Calculated results with some random noise added

## fcc Rh, interstitially diffusing C
approximate r2SCAN results
diffusion barrier (in all three dimensions): 1.64 eV

## HfO2, Sn_int^+4, monoclinic
approximate HSE06 results
diffusion barrier (within the (-1 0 2) plane): 2.31 eV